Surrogate-model predictions

Q: What does estimated r2SCAN+rVV10 give for P63/m Nb3Se4(10-10) on F-43m TiPtGe(110) (remark: this method failed a lab check: work of separation)?
A: The work of separation is 1.7 J/m².